Estimates, from a fitted model

Each compound, then its ML-estimated band gap energy [electron volts]
LiCrN$_2$ is 0.66
Zn2SSeO7 is 5.22
VZnAgS4 is 1.17
ScMoO$_4$ is 1.41
cesium hydrosulfide (CsHS) is 4.45
K$_{1.2}$Na$_{1.8}$LiIrO$_4$ is 1.11
Fe$_2$BAs$_3$O$_{12}$ is 3.07
Zn$_4$FeS$_5$ is 2.63
Na$_2$Si$_2$S$_9$ is 3.05
Xe$_{0.99}$Ba$_{0.01}$ is 9.10
Ba3Ho2(PSe4)4 (space group Pbcn) is 2.16
Eu$_{0.8}$Pd$_{0.2}$Se is 1.34
V$_{0.96}$Cu$_{0.04}$Br$_5$ is 1.36
Na$_2$Hg$_3$(ZrS$_4$)$_2$ is 2.33
Ba$_4$Ti$_3$S$_{9.2}$Te$_{0.8}$ is 0.58
Pt$_{0.95}$Rh$_{0.05}$S$_2$ is 0.90
KTi0.8Ge0.2AsO5 is 3.19
Gd$_{0.4}$Nd$_{0.6}$ScO$_3$ is 5.61
KAl$_5$Cd$_4$S$_{12}$ is 3.26
YV2BiO7.95S0.05 (space group I41/amd) is 2.69
As3AlSn2Se8 is 1.29
Ca5V3Rb0.12O11.88F is 4.22
SiBiS$_3$ is 1.33
LiCuGa$_2$S$_4$ is 2.97